Estimates, from a fitted model

For each compound: ML-estimated thermal conductivity [W/(cm K)]; ML-estimated nanoindentation hardness [HV]; ML-estimated elastic modulus [gigapascals]; ML-estimated fusion temperature [K]
Zn0.78Cd0.22S = 0.055, 200, 77, 1698
YCoSb = 0.0245, 600, 136, 1668
Pnma EuH3 = 0.0477, 359, 69, 935
In2AlAs3 = 0.063, 449, 81, 1285
H3C5N6 = 0.072, 254, 25.4, 409
K4Ge3HgSe9 = 0.0053, 132, 27.0, 859
TlPO2 = 0.0207, 191, 34.0, 797
POCl = 0.0323, 126, 17.2, 339
RbLa(CrO4)2 = 0.0221, 331, 49.9, 1236
Cu3NbS3.66Se0.34 = 0.0309, 353, 64, 1389
Cs3Au2I6Cl3 = 0.00392, 71, 15.0, 654
LiBiI4 = 0.00388, 66, 19.5, 688
Mg3Zr2S7 = 0.0193, 334, 79, 1577
Ca2.86Al2Si3Zn0.14H0.28O12 = 0.050, 1398, 244, 1895
ZrCIBr4 = 0.0114, 135, 16.4, 601
NbSbRh = 0.059, 521, 137, 1704